# A fitted model's guesses (not simulated directly)

## Bi4CdTe7 (P-3m1, no. 164)
ML-r2SCAN meta-GGA results
shear modulus: 14.8 GPa